Values estimated by a neural network for known or invented materials:

| Formula | Symmetry | Method | Plasmonic quality −ε1/ε2 at 633 nm |
|---|---|---|---|
| PdTi2AsTe2 | R-3m | ML-DFT (r2SCAN) | 0.00 |
| Y11Hf6ZrIr6 | I4/mmm | ML-DFT (r2SCAN) | 0.07 |
| BaPd5S | P4/mmm | ML-DFT (r2SCAN) | 0.00 |
| Y3Mg2TaIrRh | I-4m2 | ML-DFT (r2SCAN) | 0.11 |
| CaIrMgGa2 | P4/nmm | ML-DFT (r2SCAN) | 0.64 |
| La2PdPt3Al2 | P2_1/c | ML-DFT (r2SCAN) | 0.19 |
| NiIr3P2 | Ibam | ML-DFT (r2SCAN) | 0.00 |
| Ti5Al6Rh6Au | Fm-3m | ML-DFT (r2SCAN) | 0.02 |
| La8PdPb2 | I4/mmm | ML-DFT (r2SCAN) | 0.29 |
| Y5Na2Bi | I4/mcm | ML-DFT (r2SCAN) | 0.20 |
| Cu2Rh2In | Immm | ML-DFT (r2SCAN) | 0.33 |
| Nb2Ir21B6 | Fm-3m | ML-DFT (r2SCAN) | 0.01 |
| Ag3In4Al2 | C2/m | ML-DFT (r2SCAN) | 1.13 |
| Cu2MoO3 | Immm | ML-DFT (r2SCAN) | 0.20 |
| EuRu2Si2 | I4/mmm | ML-DFT (r2SCAN) | 0.00 |
| Nb3GeN2 | P6_3/mmc | ML-DFT (r2SCAN) | 0.51 |
| La2AgZn | Pmm2 | ML-DFT (r2SCAN) | 0.36 |
| CaZr3GaCu8Si6 | R-3m | ML-DFT (r2SCAN) | 0.00 |
| MgSc2MnIn9Fe | Pmma | ML-DFT (r2SCAN) | 0.29 |
| CaSc5Pd6 | Cmmm | ML-DFT (r2SCAN) | 0.97 |
| Sr2Sc4GaSnMo2 | Amm2 | ML-DFT (r2SCAN) | 0.02 |
| Ag4Au3Sn | Immm | ML-DFT (r2SCAN) | 1.85 |
| La2Ni2Zn | Immm | ML-DFT (r2SCAN) | 0.10 |
| Sr3Sn4Sb | I4/mcm | ML-DFT (r2SCAN) | 0.06 |
| NiRh12Au3 | P4/mmm | ML-DFT (r2SCAN) | 1.04 |
| ScAu3 | Pmmn | ML-DFT (r2SCAN) | 0.22 |
| Zr2Ni2Mg | P4/mbm | ML-DFT (r2SCAN) | 0.06 |
| Y3SrRh2 | P4/mmm | ML-DFT (r2SCAN) | 0.40 |
| Sc3ZrP3 | P213 | ML-DFT (r2SCAN) | 0.05 |
| Sr3Er2Ga8Ir3Rh5 | I-4m2 | ML-DFT (r2SCAN) | 0.12 |
| La4RuGa2 | C2/m | ML-DFT (r2SCAN) | 0.07 |
| CaPdTi | Pnma | ML-DFT (r2SCAN) | 0.14 |